Machine-learning estimates, not calculations

* polar orthorhombic HfO2, migration of the Au interstitial, charge state +2: surrogate r2SCAN meta-GGA migration barrier 1.78 eV
* Si2N2O (Cmc21), Hf on Si's site next to In on Si's site: ML-predicted HSE06 hybrid DFT binding energy of the complex for Hf_{Si} (q = 0) + In_{Si} (q = 0) -> (Hf_{Si}–In_{Si}) (q = 0) (positive if bound) 0.25 eV
* α-quartz SiO2 (P3221), B on Si's site next to Cd on Si's site: ML-predicted HSE06 hybrid DFT binding energy of the complex for B_{Si} (q = 0) + Cd_{Si} (q = -1) -> (B_{Si}–Cd_{Si}) (q = -1) (positive if bound) 1.54 eV
* zinc-blende GaSb (F-43m), Ga on Sb's site next to Mg on Ga's site: surrogate HSE06 hybrid DFT binding energy of the complex for Ga_{Sb} (q = -2) + Mg_{Ga} (q = -1) -> (Ga_{Sb}–Mg_{Ga}) (q = -3) (positive if bound) -0.57 eV
* alpha-Al2O3 (R-3c, no. 167), P–Ti defect pair (PO–TiAl): ML-estimated HSE06 hybrid DFT binding energy of the complex for P_{O} (q = -1) + Ti_{Al} (q = -1) -> (P_{O}–Ti_{Al}) (q = -2) (positive if bound) -0.2 eV
* 4H-SiC, F–Te defect pair (FC–TeSi): estimated HSE06 hybrid DFT binding energy of the complex for F_{C} (q = 0) + Te_{Si} (q = 0) -> (F_{C}–Te_{Si}) (q = 0) (positive if bound) 2.81 eV
* β-Si3N4, migration of the Pt interstitial, charge state +2: ML-estimated r2SCAN meta-GGA migration barrier 0.7 eV
* wurtzite GaN (P63mc), Mg on Ga's site next to Sb on Ga's site: ML-estimated HSE06 hybrid DFT binding energy of the complex for p-type limit, EF = Ev (positive if bound) 0.77 eV
* TiO2 (I41/amd), Sn migration by the interstitial mechanism, anatase, charge 0: ML-estimated HSE06 hybrid DFT migration barrier 1.04 eV
* zircon-type HfSiO4, In–La defect pair (InHf–LaHf): surrogate HSE06 hybrid DFT (remark: shallow levels aren't counted) (2−/−) CTL above the VBM 0.97 eV
* 2H-WS2 (P63/mmc), Ba on W's site next to Be on W's site: estimated HSE06 hybrid DFT (remark: shallow levels aren't counted) (3−/2−) CTL above the VBM 1.41 eV
* rutile SnO2, migration of the Ti interstitial, charge state +2: estimated HSE06 hybrid DFT migration barrier 1.13 eV
* InP, Ag–Cd defect pair (AgIn–CdIn): surrogate HSE06 hybrid DFT (remark: shallow levels aren't counted) (−/0) CTL below the CBM 1.2 eV
* Si, Sb–Mn defect pair (Sb_{Si}–Mn_{i}): ML-HSE06 hybrid DFT binding energy of the complex for Sb_{Si} (q = +1) + Mn_{i} (q = +1) -> (Sb_{Si}–Mn_{i}) (q = +2) (positive if bound) -0.22 eV
* 2H-MoS2 (P6_3/mmc, no. 194), Mg–F defect pair (Mg_{Mo}–F_{i}): ML-HSE06 hybrid DFT (remark: shallow levels aren't counted) (2−/−) CTL above the VBM 0.87 eV
* MgO, Sc–H defect pair (Sc_{Mg}–H_{i}): ML-HSE06 hybrid DFT (remark: shallow levels aren't counted) (0/2+) CTL above the VBM 4.06 eV
* monoclinic ZrO2 (P21/c), O on Zr's site next to interstitial H: ML-HSE06 hybrid DFT binding energy of the complex for O_{Zr} (q = +1) + H_{i} (q = +1) -> (O_{Zr}–H_{i}) (q = +2) (positive if bound) 0.61 eV
* rhombohedral LaAlO3, migration of the Fe interstitial, charge state +2: surrogate r2SCAN meta-GGA migration barrier 1.33 eV
* C-type Y2O3, C–Zr defect pair (CO–ZrY): estimated HSE06 hybrid DFT binding energy of the complex for C_{O} (q = +1) + Zr_{Y} (q = +1) -> (C_{O}–Zr_{Y}) (q = +2) (positive if bound) 0.39 eV
* cubic Cu2O (Pn-3m, no. 224), Ag–Si defect pair (AgCu–SiCu): surrogate HSE06 hybrid DFT (remark: shallow levels aren't counted) (−/0) CTL above the VBM 1.86 eV
* wurtzite ZnO (P63mc), Na on Zn's site next to Sb on Zn's site: ML-predicted HSE06 hybrid DFT (remark: shallow levels aren't counted) (+/2+) CTL above the VBM 1.94 eV
* diamond (C), Au–Be defect pair (AuC–BeC): surrogate HSE06 hybrid DFT binding energy of the complex for Au_{C} (q = +1) + Be_{C} (q = 0) -> (Au_{C}–Be_{C}) (q = +1) (positive if bound) 5.65 eV
* AlN, As–B defect pair (AsN–BAl): surrogate HSE06 hybrid DFT binding energy of the complex for neutral defects (positive if bound) 1.19 eV
* β-Ga2O3, migration of the W_{Ga}–Va_{Ga} pair, charge state 0: ML-estimated r2SCAN meta-GGA migration barrier 3.18 eV
* Ge, F–N defect pair (F_{i}–N_{i}): ML-estimated HSE06 hybrid DFT binding energy of the complex for F_{i} (q = -1) + N_{i} (q = +1) -> (F_{i}–N_{i}) (q = 0) (positive if bound) 1.32 eV
* monoclinic InGaZnO4 (P2/m, no. 10), B–Sr defect pair (BGa–SrZn), an ordered alloy: ML-predicted HSE06 hybrid DFT binding energy of the complex for B_{Ga} (q = +1) + Sr_{Zn} (q = +1) -> (B_{Ga}–Sr_{Zn}) (q = +2) (positive if bound) 0.62 eV
* monoclinic ordered Hf0.5Zr0.5O2 (Pc, no. 7), P–W defect pair (PHf–WHf), an ordered alloy: ML-estimated HSE06 hybrid DFT binding energy of the complex for Fermi level at the host's own trapped hole's level (positive if bound) 0.5 eV
* ordered zinc blende Si0.5Ge0.5, migration of the vanadium interstitial, charge state -1: estimated r2SCAN meta-GGA migration barrier 1.2 eV
* CdTe, In–Y defect pair (InCd–YCd): estimated HSE06 hybrid DFT binding energy of the complex for neutral defects (positive if bound) -0.22 eV
* ZrSiO4 (I41/amd), interstitial Cr next to interstitial Cu: ML-HSE06 hybrid DFT binding energy of the complex for Cr_{i} (q = 0) + Cu_{i} (q = +1) -> (Cr_{i}–Cu_{i}) (q = +1) (positive if bound) 0.7 eV
* CuAu-type In0.5Ga0.5As, Zn–K defect pair (Zn_{Ga}–K_{i}), an ordered alloy: ML-estimated HSE06 hybrid DFT binding energy of the complex for Zn_{Ga} (q = -1) + K_{i} (q = +1) -> (Zn_{Ga}–K_{i}) (q = 0) (positive if bound) 0.4 eV
* rutile GeO2, Be–Mg defect pair (BeGe–MgGe): surrogate HSE06 hybrid DFT (remark: shallow levels aren't counted) (4−/3−) CTL above the VBM 2.63 eV